Surrogate-model predictions

| Formula | Space group | System | Functional | Remark | Result |
|---|---|---|---|---|---|
| 4H-SiC | - | N–Mg complex (N_C–Mg_C) | surrogate hybrid DFT (HSE06) | shallow levels aren't counted | ε(0/-1) − Ev 1.55 eV |
| polar orthorhombic HfO2 | Pca21 | In–Hf complex (In_Hf–Hf_O) | ML-hybrid DFT (HSE06) | shallow levels aren't counted | ε(0/-1) − Ev 4.03 eV |
| α-Al2O3 | R-3c | C on Al's site next to interstitial Ni | ML-predicted hybrid DFT (HSE06) | shallow levels aren't counted | ε(+4/+3) − Ev 0.38 eV |
| baddeleyite (ZrO2) | - | I–B complex (I_O–B_Zr) | ML-predicted hybrid DFT (HSE06) | shallow levels aren't counted | ε(0/-2) − Ev 4.77 eV |